Surrogate-model predictions

ZrAl₃ (001) on an Al (111) substrate by ML-predicted r2SCAN+rVV10 → ideal work of separation 2.2 J m⁻²
SrS₂ (001) on a BaHCl (001) substrate by ML-predicted r2SCAN+rVV10 → ideal work of separation 0.4 J m⁻²
Ag (111) on a TiRe (100) substrate by ML-predicted r2SCAN+rVV10 → ideal work of separation 3.1 J m⁻²
Na (110) on a Zr₂Ni (101) substrate by ML-predicted r2SCAN+rVV10 → ideal work of separation 1.1 J m⁻²
P-3m1 Ag2F(01-11) on Pm-3m BaSnO3(110) by ML-predicted r2SCAN+rVV10 (remark: this method failed a lab check: work of separation) → ideal work of separation 1.3 J m⁻²
TmTl (110) on a β-W (100) substrate by ML-predicted r2SCAN+rVV10 → ideal work of separation 3.3 J m⁻²
Pbam Ru5Si3(100) on R-3m RbTmO2(10-14) by ML-predicted r2SCAN+rVV10 (remark: this method failed a lab check: work of separation) → ideal work of separation 1.6 J m⁻²
Hf₂S (101̄2) on a Cu (100) substrate by ML-predicted r2SCAN+rVV10 → ideal work of separation 3.5 J m⁻²
layered boron nitride-type BN (0001)–Pb (111) interface by ML-predicted r2SCAN+rVV10 (remark: this method failed its lab check) → ideal work of separation 0.3 J m⁻²
Re (0001) on a TiSi₂ (001) [Cmcm] substrate by ML-predicted r2SCAN+rVV10 → ideal work of separation 4.3 J m⁻²
NiSi (111) on an AlNbO₄ (110) substrate by ML-predicted r2SCAN+rVV10 (remark: this method failed a lab check: work of separation) → ideal work of separation 1.7 J m⁻²
TiN (100) on a GdSb (100) substrate by ML-predicted r2SCAN+rVV10 → ideal work of separation 1.6 J m⁻²
P42/mnm IrO2(110) on C2/m Nb6C5(021) by ML-predicted r2SCAN+rVV10 → ideal work of separation 3.2 J m⁻²
P4/mbm Hf3Ge2(100) on Fm-3m Pt(100) by ML-predicted r2SCAN+rVV10 → ideal work of separation 5.6 J m⁻²
AlInP₂ (100) [zincblende (110)] on a BaMgF₄ (010) substrate by ML-predicted r2SCAN+rVV10 → ideal work of separation 1 J m⁻²
Ti₂AlN (0001) on a Zr₂Ni (211) substrate by ML-predicted r2SCAN+rVV10 → ideal work of separation 4.1 J m⁻²
cubic CuI (110) on a Ba₄Ta₂O₉ (101̄0) substrate by ML-predicted r2SCAN+rVV10 → ideal work of separation 0.3 J m⁻²
YPt₃ (111) on an Al (111) substrate by ML-predicted r2SCAN+rVV10 → ideal work of separation 3.5 J m⁻²
Y₂Ti₂O₇ (110) on an AlGaAs₂ (100) [zincblende (110)] substrate by ML-predicted r2SCAN+rVV10 → ideal work of separation 0.8 J m⁻²
Fm-3m Au(110) on P21/c Bi2O3(010) by ML-predicted r2SCAN+rVV10 (remark: this method failed a lab check: work of separation) → ideal work of separation 0.7 J m⁻²
Im-3m Li(110) on I4/mmm Pt2Si(112) by ML-predicted r2SCAN+rVV10 → ideal work of separation 2.8 J m⁻²
P63mc MoN(11-20) on C2/m Pt3Si(110) by ML-predicted r2SCAN+rVV10 → ideal work of separation 3.7 J m⁻²
CoGa (110) on an InP (100) substrate by ML-predicted r2SCAN+rVV10 (remark: this method failed a lab check: work of separation) → ideal work of separation 2.1 J m⁻²
NbTe₄ (111) on a HfMo₂ (111) substrate by ML-predicted r2SCAN+rVV10 → ideal work of separation 3.2 J m⁻²